Surrogate-model predictions

ML-predicted HSE06 gives the nearest-neighbour configuration of Si on the C sublattice and a single Na interstitial in 4H-SiC a binding energy (positive if they attract) (Fermi level at mid-gap) of 0.27 eV.
surrogate HSE06 gives a complex of S at an O site and a Te_O substitution in α-quartz SiO2 a binding energy of the complex formed via S_O(0) + Te_O(-1) → S_O–Te_O(-1) of 0.69 eV.
ML-HSE06 predicts that Sr occupying one Hf site adjacent to a single Be atom replacing Hf in monoclinic HfO2 (P21/c) has a binding energy with pair and constituents neutral of 2.13 eV.
ML-predicted HSE06 gives the 1NN complex of substitutional Fe on the Zr site with the Sc_Zr substitutional defect in monoclinic ZrO2 a binding energy associated with Fe_Zr(0) + Sc_Zr(-1) → Fe_Zr–Sc_Zr(-1) of 0.12 eV.